Crystal & Space group & Functional & Hole mass [m_e] \\
\hline
trigonal CsDySb$_2$Se$_5$ & P3m1, trigonal & ML-r²SCAN+rVV10 & 0.79 \\